Estimates for ideal, clean interfaces

{"formula": "erbium(0001) (P6_3/mmc)/titanium diselenide (0001) (P-3m1) stack", "xc": "ML-estimated r2SCAN+rVV10", "work of interfacial separation [J m⁻²]": 2.95}